| Formula | Symmetry | Theory | Remark | Result |
|---|---|---|---|---|
| K3Pt3Ti2Ga | P4/m | ML-PBEsol | - | energy of formation -0.4 eV/atom |
| melt-quenched amorphous Co₅₉Zr₁₁Fe₁₀B₂₀ (at.%) | - | ML-r2SCAN | a learned potential made the glass | density 7.9 g/cm³ |